Output of a DFT surrogate for possibly hypothetical materials (not simulated directly)

Within ML-r2SCAN+rVV10, Cs9Tl4Ag2Br10Cl5 (space group R-3m) is found to have an electron effective mass m* of 0.76 mₑ.